Estimates, from a fitted model

# ML-estimated melting temperature [K]; ML-estimated energy of formation [eV per atom]; ML-estimated thermal conductivity [W/(cm K)]; ML-estimated hardness [gigapascals]; ML-estimated Debye temperature [kelvin]
Pd$_{3}$Sb$_{2}$S$_{2}$ 988, -0.47, 0.100, 2.80, 189
Ga$_{0.7}$Eu$_{0.001}$N$_{1.299}$ 1462, -0.14, 0.289, 17.8, 617
Rb$_{3}$ZnCl$_{5}$ 794, -2.07, 0.0080, 0.484, 166
GePCl3O2 406, -1.34, 0.0177, 1.60, 188
MnP$_{2}$ (manganese diphosphide) 1405, -0.46, 0.136, 11.8, 709
BeGeSb2 999, 0.00, 0.215, 5.3, 310
Ti0.9Mn2.1 1615, -0.28, 0.095, 10.5, 460
WI2 1010, -0.20, 0.0188, 1.43, 114
ScRb$_{9}$Sb$_{6}$F$_{30}$ 745, -2.83, 0.0074, 1.20, 197
BaSe$_{6}$GeIn$_{2}$ 1162, -0.95, 0.0054, 3.13, 191
BrCl (bromine monochloride) 219, -0.12, 0.0124, 0.459, 128
EuIn 1235, -0.58, 0.136, 0.96, 172
CsInSiS$_{4}$ 1140, -1.09, 0.0097, 1.88, 192
LaFe$_{2}$ 1260, 0.00, 0.081, 3.29, 223
Pmma TiCuO3 1668, -2.29, 0.0477, 6.0, 416
Sm$_{5}$AgS$_{8}$ 1777, -2.07, 0.0124, 3.46, 275
TiCu5 1249, -0.05, 0.243, 4.84, 361
ZnCu$_{2}$ 1122, -0.10, 2.23, 2.27, 307
Rb$_{6}$Sb$_{5}$Br$_{23}$ 744, -1.16, 0.00374, 0.470, 124
TmIrGe 2101, -0.99, 0.086, 6.1, 291
CeMg$_{2}$ 1048, -0.12, 0.121, 1.81, 244
Ca2AsF 1766, -2.39, 0.0317, 3.84, 364
RbSnAuS3 890, -0.68, 0.0069, 1.04, 144
KGePS$_{6}$ 796, -0.63, 0.0136, 1.71, 226
Pb$_{0.91}$Sb$_{0.09}$ 528, -0.03, 0.093, 0.501, 101
K$_{0.5}$Cs$_{0.5}$Cl 924, -2.28, 0.0138, 0.148, 176
AsRh2 1699, -0.47, 0.423, 5.6, 334
Be$_{0.4}$Zn$_{0.6}$O 1925, -2.31, 0.161, 7.5, 580
Sb$_{2}$Se$_{2.97}$Mo$_{0.03}$ (Pnma, #62) 866, -0.25, 0.0092, 0.85, 175
Cs$_{2}$BaI$_{2}$Cl$_{2}$ 910, -2.28, 0.0055, 0.413, 131
SrBiHAuCl$_{7}$ 588, -1.27, 0.00368, 0.85, 150
Rb$_{2}$K$_{3}$Br$_{5}$ 922, -2.03, 0.0196, 0.083, 152